Learned estimates of DFT results for real and hypothetical materials (not simulated directly).

ML-r2SCAN+rVV10 gives the (11-24) surface of hexagonal CsAgS [P63/mmc] a surface formation energy of 0.4 J m-2.